Approximate values from a learned model for real and hypothetical materials (not simulated directly):

We ran ML-r²SCAN with hybrid band edges on a-Si$_{0.8}$Ga$_{0.2}$O$_{1.9}$/Si (remark: a learned potential made the glass; this method failed a lab check) and found that its conduction band step from Si to Si$_{0.8}$Ga$_{0.2}$O$_{1.9}$ is 2.13 eV.